These notes report only estimates from a machine-learned model of what the named methods would give, not calculations or measurements. Some random noise has been added.

Q: What is the ML-estimated r2SCAN segregation energy per dopant atom for beryllium occupying one Si site at the Ga<sub>0.9</sub>Al<sub>0.1</sub>O<sub>1.5</sub>/Si(001) interface (remark: an idealized interface; a learned potential made the glass)? A: about -0.51 eV.
The entry for substitutional aluminum on the Si site at the plane of contact between PdTe and Si(111) (remark: an idealized interface) records the ML-estimated r2SCAN bulk-to-interface segregation energy as -1.8 eV.
For a system consisting of interstitial zinc placed at the TiCu<sub>2</sub>Al-on-Si(110) interface (remark: an idealized interface), the ML-estimated r2SCAN segregation energy (negative when the best interface site is more stable than a site inside the semiconductor) is -2.7 eV.
For an interstitial silver atom at the boundary between Si(001) and a film of Al<sub>0.6</sub>Ti<sub>0.4</sub>O<sub>1.7</sub> (remark: an idealized interface; a learned potential made the glass), the ML-estimated r2SCAN best-site segregation energy is -1.3 eV.
The segregation energy obtained with ML-estimated r2SCAN for bismuth on the Si sublattice at the interface of Si(001) with an overlayer of VN (rock salt) (remark: an idealized interface) is about -1.3 eV.
Note that the ML-estimated r2SCAN best-site segregation energy (interface minus semiconductor interior) for an interstitial gold atom at the interface of Ge(001) with an overlayer of Ni<sub>3</sub>Si (Cu3Au type) (remark: an idealized interface) is -2.76 eV.
For the sulfur interstitial at the interface of Si(001) with an overlayer of Zr<sub>0.7</sub>La<sub>0.3</sub>O<sub>1.85</sub> (remark: an idealized interface; a learned potential made the glass), ML-estimated r2SCAN gives the segregation energy (final minus initial energy as the dopant leaves the semiconductor interior for the best interface site) as -1.9 eV.
At the ML-estimated r2SCAN level, the dopant segregation energy (positive if the dopant prefers the semiconductor interior to every interface site) for an interstitial gold atom at the Si(110) face beneath a layer of HfGe<sub>2</sub> (C49) (remark: an idealized interface) is -2.55 eV.
ML-estimated r2SCAN | the antimony-on-Ge substitution at the interface of LaSi on Ge(110) (remark: an idealized interface) | bulk-to-interface transfer energy (dopant energy at the best interface site minus that in the semiconductor) | -1.74 eV
System: tin at a site normally held by Ge at the interface of ZrSi on Ge(110) (remark: an idealized interface); functional: ML-estimated r2SCAN; solute segregation energy (energy with the dopant at its preferred interface site less that with it in the semiconductor): -0.3 eV.
ML-estimated r2SCAN | an extra zinc atom between lattice sites at the interface that Ge(111) forms with YRh<sub>5</sub> (relaxed from COD 1523668) (remark: an idealized interface) | dopant segregation energy (best interface site relative to the semiconductor interior, negative if the interface is preferred) | -2.70 eV
What does ML-estimated r2SCAN give for the segregation energy (energy change on moving the dopant from inside the semiconductor to its most stable interface site) of Ni<sub>3</sub>Ge on Si(110) with sodium at an interstitial site at the interface (remark: an idealized interface)? about -1.6 eV.
